A fitted model's guesses for real and hypothetical materials (not simulated directly):

| Compound | Functional | Remark | Result |
|---|---|---|---|
| KTaxSb1−xO3 (x = 0.5)/PbHfxSn1−xO3 (x = 0.25) interface on SrZr0.75Sn0.25O3(001) | an ML model of a dielectric-dependent hybrid + SOC | this method failed a lab check | hole barrier from KTa0.5Sb0.5O3 into PbHf0.25Sn0.75O3 -0.85 eV |
| La0.5Y0.5ScO3/KNbO3 on KNbO3(001) | an ML model of a dielectric-dependent hybrid + SOC | this method failed a lab check | hole barrier from La0.5Y0.5ScO3 into KNbO3 -0.13 eV |
| BiGaO3/PbHfxGe1−xO3 (x = 0.25) interface on SrTiO3(001) | an ML model of a dielectric-dependent hybrid + SOC | this method failed a lab check | hole barrier from BiGaO3 into PbHf0.25Ge0.75O3 0.11 eV |
| NaNbO3/AgTaO3 interface on KTaO3(001) | an ML model of a dielectric-dependent hybrid + SOC | this method failed a lab check | hole barrier from NaNbO3 into AgTaO3 -0.42 eV |
| Ca0.5Pb0.5Zr0.5Hf0.5O3/SrSnO3 interface on CaZr0.5Sn0.5O3(001) | an ML model of a dielectric-dependent hybrid + SOC | this method failed a lab check | hole barrier from Ca0.5Pb0.5Zr0.5Hf0.5O3 into SrSnO3 1.79 eV |
| BaxPb1−xHfO3 (x = 0.5)/BiLuO3 interface on LaScO3(001) | an ML model of a dielectric-dependent hybrid + SOC | this method failed a lab check | hole barrier from Ba0.5Pb0.5HfO3 into BiLuO3 -0.58 eV |
| β-Al0.25In0.25Ga1.5O3/β-AlInxGa1−xO3 (x = 0.25) interface on β-Al0.25Ga1.75O3(010) | an ML model of a dielectric-dependent hybrid + SOC | this method failed a lab check | hole barrier from β-Al0.25In0.25Ga1.5O3 into β-AlIn0.25Ga0.75O3 0.10 eV |
| β-Al0.75Ga1.25O3/β-Al0.75In0.5Ga0.75O3 on β-Al0.75Ga1.25O3(001) | an ML model of a dielectric-dependent hybrid + SOC | this method failed a lab check | hole barrier from β-Al0.75Ga1.25O3 into β-Al0.75In0.5Ga0.75O3 -0.27 eV |
| PbTiO3/YScO3 on PrScO3(001) | an ML model of a dielectric-dependent hybrid + SOC | this method failed a lab check | hole barrier from PbTiO3 into YScO3 1.09 eV |
| KxAg1−xNbO3 (x = 0.5)/Ba0.5Sr0.5Zr0.5Ge0.5O3 interface on KNbO3(001) | an ML model of a dielectric-dependent hybrid + SOC | this method failed a lab check | hole barrier from K0.5Ag0.5NbO3 into Ba0.5Sr0.5Zr0.5Ge0.5O3 0.61 eV |
| BaZrxSn1−xO3 (x = 0.75)/BaxPb1−xZrO3 (x = 0.5) interface on SrZrO3(001) | an ML model of a dielectric-dependent hybrid + SOC | this method failed a lab check | hole barrier from BaZr0.75Sn0.25O3 into Ba0.5Pb0.5ZrO3 -0.95 eV |
| BaTixGe1−xO3 (x = 0.5)/BiScO3 interface on BaSnO3(001) | an ML model of a dielectric-dependent hybrid + SOC | this method failed a lab check | hole barrier from BaTi0.5Ge0.5O3 into BiScO3 -0.49 eV |
| β-Al0.25In0.25Ga1.5O3/β-(AlxGa1−x)2O3 (x = 0.375) interface on β-Al0.5Ga1.5O3(001) | an ML model of a dielectric-dependent hybrid + SOC | this method failed a lab check | hole barrier from β-Al0.25In0.25Ga1.5O3 into β-Al0.75Ga1.25O3 0.10 eV |
| β-AlxIn1−xGaO3 (x = 0.75)/β-(AlxGa1−x)2O3 (x = 0.25) interface on β-Al1.5Ga0.5O3(−201) | an ML model of a dielectric-dependent hybrid + SOC | this method failed a lab check | hole barrier from β-Al0.75In0.25GaO3 into β-Al0.5Ga1.5O3 0.15 eV |
| PbSnO3/CaSnO3 interface on AgTa0.75Nb0.25O3(001) | an ML model of a dielectric-dependent hybrid + SOC | this method failed a lab check | hole barrier from PbSnO3 into CaSnO3 1.29 eV |
| β-AlInxGa1−xO3 (x = 0.25)/β-(AlxGa1−x)2O3 (x = 0.75) interface on β-Al0.5Ga1.5O3(001) | an ML model of a dielectric-dependent hybrid + SOC | this method failed a lab check | hole barrier from β-AlIn0.25Ga0.75O3 into β-Al1.5Ga0.5O3 0.19 eV |
| SrZrO3/K0.5Na0.5Ta0.5Nb0.5O3 on LaIn0.25Y0.75O3(001) | an ML model of a dielectric-dependent hybrid + SOC | this method failed a lab check | hole barrier from SrZrO3 into K0.5Na0.5Ta0.5Nb0.5O3 -0.66 eV |
| Ba0.5Ca0.5Zr0.5Hf0.5O3/Sr0.5Ca0.5Sn0.25Ti0.75O3 on PrScO3(001) | an ML model of a dielectric-dependent hybrid + SOC | this method failed a lab check | hole barrier from Ba0.5Ca0.5Zr0.5Hf0.5O3 into Sr0.5Ca0.5Sn0.25Ti0.75O3 -0.50 eV |
| CaZrO3/KTaO3 interface on LaInO3(001) | an ML model of a dielectric-dependent hybrid + SOC | this method failed a lab check | hole barrier from CaZrO3 into KTaO3 -0.47 eV |
| β-Al1.25In0.25Ga0.5O3/β-(InxGa1−x)2O3 (x = 0.125) interface on β-Al0.75In0.25GaO3(−201) | an ML model of a dielectric-dependent hybrid + SOC | this method failed a lab check | hole barrier from β-Al1.25In0.25Ga0.5O3 into β-In0.25Ga1.75O3 -0.28 eV |
| K0.5Na0.5Nb0.75Sb0.25O3/YxBi1−xScO3 (x = 0.5) interface on BiAl0.25Sc0.75O3(001) | an ML model of a dielectric-dependent hybrid + SOC | this method failed a lab check | hole barrier from K0.5Na0.5Nb0.75Sb0.25O3 into Y0.5Bi0.5ScO3 -1.17 eV |
| β-AlxIn1−xGaO3 (x = 0.75)/β-Al0.5In0.25Ga1.25O3 interface on β-AlGaO3(010) | an ML model of a dielectric-dependent hybrid + SOC | this method failed a lab check | hole barrier from β-Al0.75In0.25GaO3 into β-Al0.5In0.25Ga1.25O3 -0.08 eV |
| NaxAg1−xSbO3 (x = 0.5)/LaGaxSc1−xO3 (x = 0.25) interface on AgTaO3(001) | an ML model of a dielectric-dependent hybrid + SOC | this method failed a lab check | hole barrier from Na0.5Ag0.5SbO3 into LaGa0.25Sc0.75O3 0.53 eV |
| BiScO3/SrSnxTi1−xO3 (x = 0.75) interface on SrSnO3(001) | an ML model of a dielectric-dependent hybrid + SOC | this method failed a lab check | hole barrier from BiScO3 into SrSn0.75Ti0.25O3 1.11 eV |
| SrSnO3/SrHf0.5Ge0.5O3 on PbSnO3(001) | an ML model of a dielectric-dependent hybrid + SOC | this method failed a lab check | hole barrier from SrSnO3 into SrHf0.5Ge0.5O3 -0.27 eV |
| La0.5Y0.5Al0.75Sc0.25O3/AgTaO3 interface on CaZr0.5Ge0.5O3(001) | an ML model of a dielectric-dependent hybrid + SOC | this method failed a lab check | hole barrier from La0.5Y0.5Al0.75Sc0.25O3 into AgTaO3 -0.87 eV |
| SrZrO3/KTa0.75Nb0.25O3 on La0.5Bi0.5LuO3(001) | an ML model of a dielectric-dependent hybrid + SOC | this method failed a lab check | hole barrier from SrZrO3 into KTa0.75Nb0.25O3 -0.56 eV |
| BiScO3/KNbO3 interface on Sr0.5Pb0.5Zr0.5Ti0.5O3(001) | an ML model of a dielectric-dependent hybrid + SOC | this method failed a lab check | hole barrier from BiScO3 into KNbO3 0.52 eV |
| SrHfO3/BaSnO3 interface on Y0.5Bi0.5Sc0.5Lu0.5O3(001) | an ML model of a dielectric-dependent hybrid + SOC | this method failed a lab check | hole barrier from SrHfO3 into BaSnO3 0.16 eV |
| β-AlxIn1−xGaO3 (x = 0.5)/β-(AlxGa1−x)2O3 (x = 0.625) interface on β-Al0.5In0.5GaO3(010) | an ML model of a dielectric-dependent hybrid + SOC | this method failed a lab check | hole barrier from β-Al0.5In0.5GaO3 into β-Al1.25Ga0.75O3 0.24 eV |
| LaYO3/BiScxLu1−xO3 (x = 0.25) interface on SrZrO3(001) | an ML model of a dielectric-dependent hybrid + SOC | this method failed a lab check | hole barrier from LaYO3 into BiSc0.25Lu0.75O3 -0.84 eV |
| NaTa0.5Sb0.5O3/LaGa0.5In0.5O3 on NdGaO3(001) | an ML model of a dielectric-dependent hybrid + SOC | this method failed a lab check | hole barrier from NaTa0.5Sb0.5O3 into LaGa0.5In0.5O3 -0.74 eV |